Rough figures, taken from calculations and perturbed at random

Formula  Symmetry  System  Functional  Remark  Result
germanium-I  -  bismuth–aluminum complex (BiGe–AlGe)  approximate DFT-HSE06  -  pairing energy for Al_Ge (q = -1) + Bi_Ge (q = +1) → (Al_Ge-Bi_Ge) (q = 0) (positive means attraction) 0.57 eV
diamond cubic Si  Fd-3m  Au on Si's site next to interstitial Li  approximate DFT-HSE06  -  pairing energy for Au_Si (q = 0) + Li_i (q = +1) → (Au_Si-Li_i) (q = +1) (positive means attraction) 0.18 eV
rhombohedral perovskite LAO  -  hydrogen–magnesium complex (H_i–Mg_Al)  approximate DFT-HSE06  -  pairing energy for neutral pair from neutral constituents (positive means attraction) 5.22 eV
wurtzite zinc oxide  -  aluminum–silver complex (AlZn–AgZn)  approximate DFT-HSE06  -  pairing energy for Ag_Zn (q = 0) + Al_Zn (q = +1) → (Ag_Zn-Al_Zn) (q = +1) (positive means attraction) -0.01 eV
monoclinic hafnia  -  strontium–sulfur complex (SrHf–SO)  approximate DFT-HSE06  the host may rearrange around Sr_Hf(0)  pairing energy for neutral pair from neutral constituents (positive means attraction) 3.26 eV
alpha-quartz SiO2  P3221  Ge on Si's site next to S on O's site  approximate DFT-HSE06  -  pairing energy for EF at midgap (positive means attraction) 0.81 eV
4H-SiC  P63mc  F on C's site next to interstitial O  approximate DFT-HSE06  -  pairing energy for EF at the VBM (positive means attraction) 2.51 eV
wurtzite gallium nitride  -  hydrogen–calcium complex (H_i–Ca_Ga)  approximate DFT-HSE06  -  pairing energy for neutral pair from neutral constituents (positive means attraction) 4.23 eV